Estimates for ideal, clean interfaces

compound & method & remark & result \\
\hline
Te (10$\bar{1}$0) on K$_{2}$S$_{3}$ (010) & ML-predicted r²SCAN+rVV10 & - & ideal work of separation (W$_{sep}$) 0.33 J m-2 \\
Fe$_{2}$B (001) on LiTl (110) & ML-predicted r²SCAN+rVV10 & - & ideal work of separation (W$_{sep}$) 2.13 J m-2 \\
P (010) on NiF$_{2}$ (110) & ML-predicted r²SCAN+rVV10 & - & ideal work of separation (W$_{sep}$) 0.32 J m-2 \\
Ru (0001) on K$_{2}$PdCl$_{4}$ (100) & ML-predicted r²SCAN+rVV10 & this method failed a lab check: work of separation & ideal work of separation (W$_{sep}$) 0.65 J m-2 \\
SnO (001) on cubic CuI (100) & ML-predicted r²SCAN+rVV10 & - & ideal work of separation (W$_{sep}$) 0.35 J m-2 \\
PdGa (110) on LuPd (100) & ML-predicted r²SCAN+rVV10 & - & ideal work of separation (W$_{sep}$) 3.41 J m-2 \\
TmMg (100) on Bi (01$\bar{1}$2) & ML-predicted r²SCAN+rVV10 & - & ideal work of separation (W$_{sep}$) 2.04 J m-2 \\
Pm-3n Nb3Au(110) on Pbcn Rh2O3(001) & ML-predicted r²SCAN+rVV10 & this method failed a lab check: work of separation & ideal work of separation (W$_{sep}$) 5.49 J m-2 \\
NbSe$_{2}$ (0001) on ZrGe (001) & ML-predicted r²SCAN+rVV10 & - & ideal work of separation (W$_{sep}$) 1.22 J m-2 \\
Cu$_{3}$VSe$_{4}$ (100) on Cu$_{2}$CdSnS$_{4}$ (001) & ML-predicted r²SCAN+rVV10 & - & ideal work of separation (W$_{sep}$) 0.87 J m-2 \\
PtS (101) on Cu$_{2}$WS$_{4}$ (001) & ML-predicted r²SCAN+rVV10 & - & ideal work of separation (W$_{sep}$) 0.24 J m-2 \\
Mo$_{3}$Ge (110) on RuAl (110) & ML-predicted r²SCAN+rVV10 & - & ideal work of separation (W$_{sep}$) 4.76 J m-2 \\
Cu (100) on Rb$_{2}$S (110) & ML-predicted r²SCAN+rVV10 & this method failed a lab check: work of separation & ideal work of separation (W$_{sep}$) 0.82 J m-2 \\
Cu (001) deposited on CoO-terminated PtCoO$_{2}$ (01$\bar{1}$1) & ML-predicted r²SCAN+rVV10 & this method has passed no lab check, and failed one on pairs that react & separation work 2.31 J m-2 \\
LaGa$_{2}$ (10$\bar{1}$1) on SrMg$_{2}$As$_{2}$ (0001) & ML-predicted r²SCAN+rVV10 & this method failed a lab check: work of separation & ideal work of separation (W$_{sep}$) 1.13 J m-2 \\
Ca (100) on Er (10$\bar{1}$0) & ML-predicted r²SCAN+rVV10 & - & ideal work of separation (W$_{sep}$) 1.4 J m-2 \\
HfSiS (001) on SrMoO$_{4}$ (001) & ML-predicted r²SCAN+rVV10 & this method failed a lab check: work of separation & ideal work of separation (W$_{sep}$) 0.36 J m-2 \\
ZrTe$_{2}$ (0001) on Zr$_{5}$Te$_{4}$ (100) & ML-predicted r²SCAN+rVV10 & - & ideal work of separation (W$_{sep}$) 0.33 J m-2 \\
ScRh$_{3}$ (110) on CaPtF$_{6}$ (01$\bar{1}$2) & ML-predicted r²SCAN+rVV10 & this method failed a lab check: work of separation & ideal work of separation (W$_{sep}$) 2.77 J m-2 \\
P6/mmm NbAu2(10-10) on Pm-3m MgPd(100) & ML-predicted r²SCAN+rVV10 & - & ideal work of separation (W$_{sep}$) 3.79 J m-2 \\
Sc$_{5}$Ge$_{3}$ (0001) on ZrTe (11$\bar{2}$0) & ML-predicted r²SCAN+rVV10 & - & ideal work of separation (W$_{sep}$) 2.13 J m-2 \\
Ca (111) deposited on polar orthorhombic hafnia-structured HfO$_{2}$ (110) & ML-predicted r²SCAN+rVV10 & this method failed a lab check: a work of adhesion's change between two substrates & separation work 1.7 J m-2 \\
ZrPtGe (101) on Au (111) & ML-predicted r²SCAN+rVV10 & - & ideal work of separation (W$_{sep}$) 2.53 J m-2 \\
TiRu (110) on NaBr (110) & ML-predicted r²SCAN+rVV10 & this method failed a lab check: work of separation & ideal work of separation (W$_{sep}$) 0.7 J m-2 \\
Rh (111) on Zr$_{3}$GeO$_{8}$ (101) & ML-predicted r²SCAN+rVV10 & this method failed a lab check: work of separation & ideal work of separation (W$_{sep}$) 1.56 J m-2 \\
t-ZrO$_{2}$ (101) on Rb$_{2}$TeCl$_{6}$ (111) & ML-predicted r²SCAN+rVV10 & - & ideal work of separation (W$_{sep}$) 0.43 J m-2 \\
RuB$_{2}$ (001) on Ge$_{3}$N$_{4}$ (10$\bar{1}$0) & ML-predicted r²SCAN+rVV10 & this method failed a lab check: work of separation & ideal work of separation (W$_{sep}$) 2.33 J m-2 \\
NbGa$_{3}$ (001) on Au (111) & ML-predicted r²SCAN+rVV10 & - & ideal work of separation (W$_{sep}$) 2.52 J m-2 \\
K$_{2}$SO$_{4}$ (100) on Ba$_{5}$Nb$_{4}$O$_{15}$ (0001) & ML-predicted r²SCAN+rVV10 & - & ideal work of separation (W$_{sep}$) 0.81 J m-2 \\
P-62m TaN(10-10) on Fm-3m Co(111) & ML-predicted r²SCAN+rVV10 & - & ideal work of separation (W$_{sep}$) 3.85 J m-2 \\
PtGeSe (010) on RbH (110) & ML-predicted r²SCAN+rVV10 & - & ideal work of separation (W$_{sep}$) 0.35 J m-2 \\
BaSb$_{2}$O$_{6}$ (10$\bar{1}$1) on InF$_{3}$ (10$\bar{1}$4) & ML-predicted r²SCAN+rVV10 & - & ideal work of separation (W$_{sep}$) 1.4 J m-2 \\